## Ca2TiO4 (space group Fmm2)
ML-r²SCAN results
compression modulus: 140 GPa

## Hf3Pd2ZnNa3 (space group P-62m)
ML-r²SCAN results
compression modulus: 59 GPa